Approximate values from a learned model for materials that may not exist (not calculations):

With ML-r2SCAN, we obtain for DyLuCu2O4 [No. 10] a hole effective mass mh* of 2.50 m₀.
With ML-r2SCAN, we obtain for Pb4(BO3)2(TeO4) [No. 14] a hole effective mass mh* of 3.3 m₀.
With ML-r2SCAN+rVV10, we obtain for BaAuSbTe3 [No. 11] a hole effective mass mh* of 0.72 m₀.
With ML-r2SCAN+U, we obtain for Cu2SnGeO6 [I-4m2] a hole effective mass mh* of 6.0 m₀.
Calculations on Na2Sr2Li2SiGeO8 [P1] with an ML model of a calculation of effective masses (r2SCAN on HSE06's structure, without spin-orbit coupling) yield a mean hole effective mass mh* of 7.6 m₀.
Calculations on RbGeSbO5 [No. 33] with ML-r2SCAN yield a hole effective mass mh* of 7.4 m₀.
Calculations on NaBaLaBr6 [No. 163] with ML-r2SCAN+rVV10 yield a hole effective mass mh* of 4.9 m₀.
With ML-r2SCAN, we obtain for Ra2YTaO6 [No. 225] a hole effective mass mh* of 2.41 m₀.